Values estimated by a neural network for materials that may not exist (not first-principles results):

ML-r²SCAN run on Sr3GeZn2 [Cmmm] finished: total solar absorptance of an opaque surface = 37 %
ML-r2SCAN+rVV10 run on SrGa3Bi3 [R-3] finished: total solar absorptance of an opaque surface = 48 %
ML-r²SCAN run on Ba3Mg4Zn4 [C2/m] finished: total solar absorptance of an opaque surface = 34 %
ML-r²SCAN run on Sr4Ca3Cu2 [C2/m] finished: total solar absorptance of an opaque surface = 30 %
ML-r2SCAN+rVV10 run on Ag3TiO4 [P-43m] finished: total solar absorptance of an opaque surface = 82 %
ML-r²SCAN run on Ca9Mn2Zn9Au6 [Pnma] finished: total solar absorptance of an opaque surface = 33 %
ML-r2SCAN+rVV10 run on BaGe2Li4 [P4/nmm] finished: total solar absorptance of an opaque surface = 55 %
ML-r²SCAN run on PdCoSn5 [P4/mmm] finished: total solar absorptance of an opaque surface = 33 %
ML-r²SCAN run on CsRh2F8 [C2/m] finished: total solar absorptance of an opaque surface = 83 %
ML-r²SCAN run on Sr3Ag4In2 [C2/m] finished: total solar absorptance of an opaque surface = 34 %
ML-r²SCAN run on Ca3Ni7Al2 [R-3m] finished: total solar absorptance of an opaque surface = 36 %
ML-r²SCAN run on La4BaNi [F-43m] finished: total solar absorptance of an opaque surface = 34 %
ML-r2SCAN+rVV10 run on Er2PbLaSe4 [P2/m] finished: total solar absorptance of an opaque surface = 61 %
ML-r²SCAN run on W2Co5ZnNi2 [P4/mbm] finished: total solar absorptance of an opaque surface = 38 %
ML-r²SCAN run on CaIr2CP [Cmcm] finished: total solar absorptance of an opaque surface = 52 %
ML-r²SCAN run on Sn6Ir5 [R-3c] finished: total solar absorptance of an opaque surface = 48 %
ML-r²SCAN run on Pd6MgTe [P4/mmm] finished: total solar absorptance of an opaque surface = 38 %
ML-r²SCAN run on IrFe2Mo3 [P4/mmm] finished: total solar absorptance of an opaque surface = 33 %
ML-r²SCAN run on Pt3Sn2 [Pnma] finished: total solar absorptance of an opaque surface = 39 %
ML-r²SCAN run on Zn5AgSn3 [P63/mcm] finished: total solar absorptance of an opaque surface = 18 %
ML-r²SCAN run on CaCuSiNiW3 [R3m] finished: total solar absorptance of an opaque surface = 46 %
ML-r²SCAN run on Ca2Cu9Al [Cmmm] finished: total solar absorptance of an opaque surface = 24 %
ML-r²SCAN run on HfMnZn2 [P21/m] finished: total solar absorptance of an opaque surface = 43 %
ML-r²SCAN run on TcNiSi2 [Pnma] finished: total solar absorptance of an opaque surface = 51 %
ML-r²SCAN run on Ba3CuIn2 [I4/m] finished: total solar absorptance of an opaque surface = 46 %
ML-r²SCAN run on CaScAl11CdSb [R-3m] finished: total solar absorptance of an opaque surface = 23 %
ML-r²SCAN run on LaPdCd2 [Cmcm] finished: total solar absorptance of an opaque surface = 42 %
ML-r²SCAN run on BaMg4AgLa2 [Cm] finished: total solar absorptance of an opaque surface = 36 %
ML-r²SCAN run on Zr2CoAg [P4/mmm] finished: total solar absorptance of an opaque surface = 43 %
ML-r²SCAN run on SrAg6Zn4 [P-6] finished: total solar absorptance of an opaque surface = 19 %
ML-r²SCAN run on CoFeAu2As2 [P-4m2] finished: total solar absorptance of an opaque surface = 45 %
ML-r²SCAN run on TiPt2 [Pnma] finished: total solar absorptance of an opaque surface = 42 %